Output of a DFT surrogate for possibly hypothetical materials (not simulated directly):

Crystal & Symmetry & System & Functional & Remark & Result \\
\hline
amorphous Lu$_{0.6}$Hf$_{0.4}$O$_{0.68}$N$_{0.68}$ & - & - & ML-r2SCAN+rVV10 & a learned potential made the glass & Young's modulus (Y) 135 GPa \\
YCoZn$_{2}$ & Cmcm & - & ML-r²SCAN & - & compression modulus 83 GPa \\
PdBi$_{2}$/1L PtTe$_{2}$ & - & - & ML-r2SCAN+rVV10 & - & unrelaxed work of adhesion 0.5 J/m^2 \\
As$_{2}$Au$_{4}$MgIn & R-3m & - & ML-r²SCAN & - & enthalpy of formation -0.2 eV/atom \\
BiCuZrS$_{4}$ & Imma & - & ML-r2SCAN and r2SCAN+rVV10 & - & static dielectric constant 41 \\
amorphous Al$_{0.46}$Si$_{0.44}$Sr$_{0.1}$O$_{0.94}$N$_{0.49}$ & - & - & ML-r²SCAN & a learned potential made the glass & estimated band gap including tail states 3.4 eV \\
Sr$_{9}$Cu$_{2}$Be$_{4}$O$_{14}$ & C2/m & substitutional Li on the Be site & ML-r2SCAN with HSE06 band edges & further charges may be stable & ε(0/-) − E$_{v}$ 1.1 eV \\
Nb$_{12}$Ba$_{7}$Sn$_{21}$ & R3m & - & ML-r²SCAN & - & compression modulus 73 GPa \\